{"compound": "SrLaPd4Si4", "space_group": "P4/mmm", "method": "ML-r2SCAN", "ε_2^inter(1.25 eV)": 18.6}